Surrogate-model predictions for real and hypothetical materials:

ML-r²SCAN gives Sr/La site exchange in SrLa2ZnS5 (I4/mcm) (charge: 0) an antisite pair formation energy (nearby sites) of 0.79 eV. ML-r²SCAN gives NaCl-type thulium monophosphide(111) surface a work function φ of 2.15 eV.